Crystal & Symmetry & Functional & Remark & Estimated dE_g^dir/d ln V [eV] \\
\hline
SrCaS2 & R3m & ML-r2SCAN+rVV10 & - & 1.43 \\
LiAg(NO$_{2}$)$_{2}$ & Fdd2 & ML-r2SCAN meta-GGA & - & 3.19 \\
Zr3H9N9O2 & P21 & ML-r2SCAN+rVV10 & - & 1.45 \\
Ca$_{5}$Pt$_{5}$O$_{14}$ & P6$_{3}$/mmc & ML-r2SCAN+U & - & -0.45 \\
YIn(AsO$_{4}$)$_{2}$ & I-4m2 & ML-r2SCAN meta-GGA & - & -7.63 \\
ZnIn2TeSe3 & P1 & ML-r2SCAN+rVV10 & - & -1.20 \\
SrLaIrS$_{4}$ & P2$_{1}$/m & ML-r2SCAN+rVV10 & - & -0.29 \\
SiP$_{3}$O$_{9}$ & Cc & ML-r2SCAN+U & - & -1.42 \\
Si7P22Ru3Pb & P-3 & ML-r2SCAN meta-GGA & - & -0.40 \\
NaZr$_{2}$S$_{3}$ & P-3m1 & ML-r2SCAN+rVV10 & - & 1.02 \\
CaInAlSe$_{4}$ & Cmcm & ML-r2SCAN meta-GGA & - & -1.28 \\
Sr$_{2}$ScCr$_{3}$Se$_{8}$ & R-3m & ML-r2SCAN meta-GGA & - & -0.72 \\
AgAlCr4S8 & F-43m & ML-r2SCAN meta-GGA & - & 1.62 \\
C$_{4}$H$_{6}$Cl$_{2}$S$_{2}$OV & P-1 & ML-r2SCAN+rVV10 & - & 0.53 \\
Li$_{4}$Al$_{15}$In$_{5}$Se$_{8}$S$_{24}$ & P-42m & ML-r2SCAN+rVV10 & - & -1.53 \\
CaFe$_{2}$N$_{2}$ & Cmcm & ML-r2SCAN meta-GGA & - & 1.60 \\
KSH & P2$_{1}$/m & ML-r2SCAN meta-GGA & - & -2.77 \\
Sr$_{2}$Mo$_{3}$O$_{8}$ & P1 & ML-r2SCAN+U & - & 0.82 \\
Nd5Ta4O16 & C222 & ML-r2SCAN+U & 4f levels left out & 1.05 \\
Tl$_{2}$TiCl$_{2}$F$_{4}$ & C2/m & ML-r2SCAN meta-GGA & - & 1.76 \\
O3S2 & Cc & ML-r2SCAN+rVV10 & - & 0.76 \\
BaAl$_{3}$BiTe$_{3}$Se$_{4}$ & Pmn2$_{1}$ & ML-r2SCAN+rVV10 & - & 1.21 \\
Ra$_{2}$Y$_{2}$CuPtO$_{8}$ & Pnma & ML-r2SCAN meta-GGA & - & -0.51 \\
CaNiTi(PO$_{4}$)$_{3}$ & R3 & ML-r2SCAN+U & - & -3.84 \\